# Approximate values from a learned model for possibly hypothetical materials (not first-principles results)

crystal, space group, method, predicted VBM–CBM gap [eV]
Ti3Pt2O2C2, "P4/mmm, No. 123", ML-r2SCAN, 0.0